Surrogate-model predictions

Compound	Functional	Remark	Work of separation [J/m²]
niobium nitride (10-10) [P-6m2] on indium niobate (110) [P2/c]	ML-estimated r2SCAN+rVV10	this method failed a lab check: work of separation	1.32
P-62m Pd2Si(11-21) on Imma BaAg2(011)	ML-estimated r2SCAN+rVV10	-	1.75
rhodium(100) [Fm-3m] on Cu2SiSe3(010) [Cc]	ML-estimated r2SCAN+rVV10	this method failed a lab check: work of separation	3.05
RuGa2(010) [Fddd] on krypton difluoride (101) [I4/mmm]	ML-estimated r2SCAN+rVV10	-	4.31
platinum(100) [Fm-3m] on neodymium orthoborate (101) [Pnma]	ML-estimated r2SCAN+rVV10	this method failed a lab check: work of separation	1.06
AgMg(110) on LiAlO2(100) (γ-LiAlO2 structure)	ML-estimated r2SCAN+rVV10	this method failed a lab check: a work of adhesion's change between two substrates	0.47
Ta4N5(100) [I4/m] on Th2N2Te(101) [I4/mmm]	ML-estimated r2SCAN+rVV10	this method failed a lab check: work of separation	1.94
niobium disilicide (0001) [P6222] on lead titanate (100) [P4mm]	ML-estimated r2SCAN+rVV10	this method failed a lab check: work of separation	1.64
copper cadmium germanium sulfide (010) [Pmn21] on magnesium metagermanate (11-1) [C2/c]	ML-estimated r2SCAN+rVV10	-	0.67
Ba3As2O8(01-12) [R-3m] on SrP(10-10) [P-62m]	ML-estimated r2SCAN+rVV10	-	1.2
TiIr3(111) [Pm-3m] on rhenium(0001) [P63/mmc]	ML-estimated r2SCAN+rVV10	-	6.4
palladium(100) [Fm-3m] on zinc hexafluorostannate (11-20) [R-3]	ML-estimated r2SCAN+rVV10	this method failed a lab check: work of separation	0.71
ScRh3(100) [Pm-3m] on Ti3Se4(10-10) [P63/m]	ML-estimated r2SCAN+rVV10	-	2.56
V3Ge(100) [Pm-3n] on indium(001) [I4/mmm]	ML-estimated r2SCAN+rVV10	-	2.37
sodium(110) [Im-3m] on lanthanum niobate (110) [C2/c]	ML-estimated r2SCAN+rVV10	this method failed a lab check: work of separation	0.7
dicobalt silicide (101) [Pnma] on HoRh(100) [Pm-3m]	ML-estimated r2SCAN+rVV10	-	4.43